Estimates from a network trained on simulations for materials that may not exist (not calculations):

Task: estimate the ML-r2SCAN+U result for triclinic hafnium vanadium oxide Hf2VO5 in P-1.
Answer: lead of parallel spins over the best other order -18 meV per magnetic atom

Q: What does ML-DFT-r2SCAN give for monoclinic La2 O7 W1 in C2/c (T = 300 K)?
A: The isochoric heat capacity is 2.24 MJ/(m³ K).

Q: What does ML-DFT-r2SCAN give for cubic GdAlO3?
A: The vibrational free energy (50 K) is 71.8 meV/atom.

Q: What does ML-DFT-r2SCAN give for tetragonal Ba2 Cu2 F2 O1 Se1 in P4mm?
A: The vibrational free energy (100 K) is 24.2 meV/atom.